ML estimates for real and hypothetical materials (not simulated directly)

Calculations on a Cd self-interstitial in Cd3(PO4)2 in No. 14 (growth conditions most conducive to defect formation) with ML-r2SCAN with HSE06 band edges (remark: further charges may be stable) yield a defect formation energy with EF halfway between the VBM and CBM of -0.1 eV.
With an ML model of the study of a defect (r2SCAN, against HSE06's band edges, with one trapped carrier's self-interaction removed), we obtain for Li on Mg's site in MgS in Fm-3m (remark: further charges may be stable) a defect formation enthalpy at mid-gap EF under the growth conditions most favourable to the defect of -0.4 eV.
Calculations on F-site Cl in BaZnAsF in No. 129 (growth conditions most conducive to defect formation) with ML-r2SCAN with HSE06 band edges (remark: further charges may be stable) yield a defect formation energy with EF halfway between the VBM and CBM of 1.7 eV.
With ML-r2SCAN with HSE06 band edges, we obtain for Zn-site Li in Zn2PtSe3 in No. 5 (growth conditions most conducive to defect formation) (remark: further charges may be stable) a defect formation energy with EF halfway between the VBM and CBM of 0.1 eV.
Calculations on O-site F in high-temperature monoclinic BiPO4 (growth conditions most conducive to defect formation) with ML-r2SCAN with HSE06 band edges (remark: further charges may be stable) yield a defect formation energy with EF halfway between the VBM and CBM of 0.2 eV.
With an ML model of the study of a defect (r2SCAN, against HSE06's band edges), we obtain for an interstitial H atom in CaGeO3 in No. 62 (remark: further charges may be stable) a defect formation enthalpy at mid-gap EF under the growth conditions most favourable to the defect of 0.5 eV.
Calculations on an interstitial Ag atom in andalusite (Al2SiO5) with an ML model of the study of a defect (r2SCAN, against HSE06's band edges) (remark: further charges may be stable) yield a defect formation enthalpy at mid-gap EF under the growth conditions most favourable to the defect of 2.0 eV.
With ML-r2SCAN with HSE06 band edges, we obtain for Fe on Zn's site in Cd3ZnO4 in Pmn21 (in the growth that favours it most) (remark: further charges may be stable) a defect formation energy with EF halfway between the VBM and CBM of -1.3 eV.
Calculations on Ga-site Cu in Ga2InN3 in No. 44 (growth conditions most conducive to defect formation) with ML-r2SCAN with HSE06 band edges (remark: further charges may be stable) yield a defect formation energy with EF halfway between the VBM and CBM of 3.5 eV.
With ML-r2SCAN with HSE06 band edges, we obtain for Sr-site Gd in SrCN2 in No. 166 (growth conditions most conducive to defect formation) (remark: further charges may be stable) a defect formation energy with EF halfway between the VBM and CBM of -0.3 eV.
With ML-r2SCAN with HSE06 band edges, we obtain for Mg-site Sc in Mg8B5N10Br in No. 74 (growth conditions most conducive to defect formation) (remark: further charges may be stable) a defect formation energy with EF halfway between the VBM and CBM of 0.3 eV.
Calculations on N on O's site in Sr3MgPtO6 in R-3c (in the growth that favours it most) with ML-r2SCAN with HSE06 band edges (remark: further charges may be stable) yield a defect formation energy with EF halfway between the VBM and CBM of 3.5 eV.
Calculations on Rh on Ta's site in Sr4RhTaO8 in Cmmm (in the growth that favours it most) with ML-r2SCAN with HSE06 band edges (remark: further charges may be stable) yield a defect formation energy with EF halfway between the VBM and CBM of -0.9 eV.
With ML-r2SCAN+rVV10 with HSE06 band edges, we obtain for Te vacancy in Mg2ZnTe3 in Cmc21 (in the growth that favours it most) (remark: further charges may be stable) a defect formation energy with EF halfway between the VBM and CBM of 2.6 eV.
Calculations on a Mg-on-Sn antisite in Li2MgSnS4 in No. 82 (growth conditions most conducive to defect formation) with ML-r2SCAN with HSE06 band edges (remark: further charges may be stable) yield a defect formation energy with EF halfway between the VBM and CBM of 1.9 eV.
With ML-r2SCAN with HSE06 band edges, we obtain for H-site Eu in SrCl2·H2O in No. 62 (growth conditions most conducive to defect formation) (remark: further charges may be stable) a defect formation energy with EF halfway between the VBM and CBM of 2.2 eV.
Calculations on a Se-on-In antisite in beta-NaFeO2-type LiInSe2 (growth conditions most conducive to defect formation) with ML-r2SCAN+rVV10 with HSE06 band edges (remark: further charges may be stable) yield a defect formation energy with EF halfway between the VBM and CBM of 1.7 eV.
Calculations on As on S's site in Cd5TeS4 in I-42m (in the growth that favours it most) with ML-r2SCAN+rVV10 with HSE06 band edges (remark: further charges may be stable) yield a defect formation energy with EF halfway between the VBM and CBM of 0.9 eV.
Calculations on Te vacancy in CaZrTe3 in Pmn21 (in the growth that favours it most) with ML-r2SCAN with HSE06 band edges (remark: further charges may be stable) yield a defect formation energy with EF halfway between the VBM and CBM of 1.5 eV.
Calculations on a Ba vacancy in Ba3CaTi4O12 in No. 229 (growth conditions most conducive to defect formation) with ML-r2SCAN with HSE06 band edges (remark: further charges may be stable) yield a defect formation energy with EF halfway between the VBM and CBM of 1.1 eV.
Calculations on Tm on Te's site in Na2Te in Fm-3m (in the growth that favours it most) with ML-r2SCAN+rVV10 with HSE06 band edges (remark: further charges may be stable) yield a defect formation energy with EF halfway between the VBM and CBM of 2.1 eV.
Calculations on Se-site Te in Na3Sc4AgSe8 in No. 190 (growth conditions most conducive to defect formation) with ML-r2SCAN with HSE06 band edges (remark: further charges may be stable) yield a defect formation energy with EF halfway between the VBM and CBM of 0.5 eV.
Calculations on an In self-interstitial in InAs in No. 216 (growth conditions most conducive to defect formation) with ML-r2SCAN with HSE06 band edges (remark: further charges may be stable) yield a defect formation energy with EF halfway between the VBM and CBM of 1.5 eV.
With ML-r2SCAN+rVV10 with HSE06 band edges, we obtain for a Mg vacancy in Mg3Al4C4S in No. 194 (growth conditions most conducive to defect formation) (remark: further charges may be stable) a defect formation energy with EF halfway between the VBM and CBM of 1.8 eV.